Machine-learning estimates, not calculations

silicon, interstitial Na atom paired with a substitutional Te atom
functional: surrogate DFT-HSE06
binding energy (positive if they attract) (Fermi level at the conduction band's bottom): 0.41 eV